ML estimates for possibly hypothetical materials (not simulated directly):

mercury indium aluminum telluride (HgInAlTe4) in I-4, tetragonal, calculated at 300 K by ML-r2SCAN+rVV10 => frequency below which heat is carried (50%) 20.6 cm-1
sodium bismuth oxide (Na4Bi2O5) in Pnna, orthorhombic, calculated at 300 K by ML-r²SCAN => frequency below which heat is carried (50%) 34.2 cm-1
SrBe2FeH8 in P-3m1, at 300 K by ML-r²SCAN => frequency below which heat is carried (50%) 86.9 cm-1
cesium silver sulfide (CsAgS) in P4/nmm, tetragonal, calculated at 300 K by ML-r2SCAN+rVV10 => frequency below which heat is carried (50%) 33.0 cm-1
Ce5Zr9Ti6O40 in P21/m, at 300 K by ML-r²SCAN => frequency below which heat is carried (50%) 64.5 cm-1
NaTlW2O8 in I-42d, at 300 K by ML-r²SCAN => frequency below which heat is carried (50%) 41.7 cm-1
YMgVAgTeSe3 in Cmm2, orthorhombic, calculated at 300 K by ML-r2SCAN+rVV10 => frequency below which heat is carried (50%) 30.8 cm-1
Bi2TeSO8F2 in P-1, triclinic, calculated at 300 K by ML-r²SCAN => frequency below which heat is carried (50%) 36.7 cm-1
iron gallium titanium oxide (FeGaTiO5) in Cmc21, orthorhombic, calculated at 300 K by ML-r2SCAN+U => frequency below which heat is carried (50%) 65.2 cm-1
Cs2Rb6VCu15O14 in C2/m, monoclinic, calculated at 300 K by ML-r2SCAN+U => frequency below which heat is carried (50%) 25.4 cm-1
cesium scandium zinc selenide (CsScZnSe3) in Cmcm, orthorhombic, calculated at 300 K by ML-r2SCAN+rVV10 => frequency below which heat is carried (50%) 48.0 cm-1
SrB5S7Cl3 in Cmc21, orthorhombic, calculated at 300 K by ML-r²SCAN => frequency below which heat is carried (50%) 60.9 cm-1
magnesium gallium oxide (Mg3Ga2O6) in I4/mmm, tetragonal, calculated at 300 K by ML-r²SCAN => frequency below which heat is carried (50%) 94 cm-1
barium magnesium arsenide (BaMg2As2) in P-3m1, trigonal, calculated at 300 K by ML-r2SCAN+rVV10 => frequency below which heat is carried (50%) 60.7 cm-1
barium yttrium tantalum oxide (Ba2YTaO6) in P21/c, monoclinic, calculated at 300 K by ML-r²SCAN => frequency below which heat is carried (50%) 74.8 cm-1
manganese zirconium oxide (MnZr7O16) in P1, triclinic, calculated at 300 K by ML-r²SCAN => frequency below which heat is carried (50%) 70.3 cm-1
CuCdPdO4 in Imma, at 300 K by ML-r²SCAN => frequency below which heat is carried (50%) 55.1 cm-1
Cs4BeP2 in R-3m, at 300 K by ML-r2SCAN+rVV10 => frequency below which heat is carried (50%) 23.1 cm-1
barium yttrium vanadium oxide (Ba14Y15VO39) in Pnma, orthorhombic, calculated at 300 K by ML-r²SCAN => frequency below which heat is carried (50%) 47.9 cm-1
CaB4O7 in Cm, monoclinic, calculated at 300 K by ML-r²SCAN => frequency below which heat is carried (50%) 129 cm-1
Mg4N2HCl in R-3m, rhombohedral, calculated at 300 K by ML-r²SCAN => frequency below which heat is carried (50%) 138 cm-1
MnSnF6 in C2/c, at 300 K by ML-r²SCAN => frequency below which heat is carried (50%) 48.2 cm-1
cobalt aluminum titanium oxide (CoAlTiO5) in Cmc21, orthorhombic, calculated at 300 K by ML-r2SCAN+U => frequency below which heat is carried (50%) 86.2 cm-1
Er2Be2SiO7 in R3, rhombohedral, calculated at 300 K by ML-r²SCAN => frequency below which heat is carried (50%) 53.5 cm-1
strontium gallium oxide (Sr3Ga2O6) in I4/mmm, tetragonal, calculated at 300 K by ML-r²SCAN => frequency below which heat is carried (50%) 79.4 cm-1
GaRuTe in P21/c, at 300 K by ML-r²SCAN => frequency below which heat is carried (50%) 54.8 cm-1
Sm(OH)2Cl in Pnma, orthorhombic, calculated at 300 K by ML-r²SCAN => frequency below which heat is carried (50%) 55.6 cm-1
LiGeYO4 in I-4, at 300 K by ML-r²SCAN => frequency below which heat is carried (50%) 70.5 cm-1
barium beryllium sulfide (BaBeS2) in Pnma, orthorhombic, calculated at 300 K by ML-r2SCAN+rVV10 => frequency below which heat is carried (50%) 48.7 cm-1
strontium bismuth zinc oxide (SrBi4ZnO12) in P21/m, monoclinic, calculated at 300 K by ML-r²SCAN => frequency below which heat is carried (50%) 42.7 cm-1
Tm3TaPtSe5S4 in Cmcm, orthorhombic, calculated at 300 K by ML-r2SCAN+rVV10 => frequency below which heat is carried (50%) 36.4 cm-1
MgZnBeO3 in P61, at 300 K by ML-r2SCAN+U => frequency below which heat is carried (50%) 76.5 cm-1